Estimated by a model fitted to DFT

Crystal & Space group & Case & Functional & Remark & Result \\
\hline
rhombohedral perovskite lanthanum aluminate & - & defect pair of O-site P and Al-site Ge & ML-estimated HSE06 & shallow levels aren't counted & transition level (2+/0) above E$_{v}$ 2.1 eV \\
wurtzite aluminum nitride & - & defect pair of an interstitial Fe atom and Al-site B & ML-predicted HSE06 & - & binding energy (Fermi level at the valence band maximum, positive = bound) 0.5 eV \\
α-tin monoxide & - & defect pair of an interstitial C atom and a Sn vacancy defect & estimated HSE06 & - & binding energy (Fermi level in the middle of the gap, positive = bound) 2.92 eV \\
ordered Hf$_{0.5}$Zr$_{0.5}$O$_{2}$ & Pc & defect pair of an interstitial K atom and an interstitial Fe atom, an ordered alloy & ML-predicted HSE06 & shallow levels aren't counted & transition level (4+/3+) above E$_{v}$ 1.65 eV \\